# Output of a DFT surrogate for known or invented materials

At the ML-HSE06 level, V3MgSr8O16 (No. 12) shows a predicted band gap of 1.60 eV.
At the ML-HSE06 level, LiSb2F11 (No. 186) shows a predicted band gap of 7.14 eV.
At the ML-HSE06 level, UC10O2N2H10Cl4 (No. 2) shows a predicted band gap of 3.64 eV.
According to ML-DD-RSH-CAM with spin-orbit coupling, HfLiCsSe2S (No. 62) has a predicted band gap of 2.42 eV.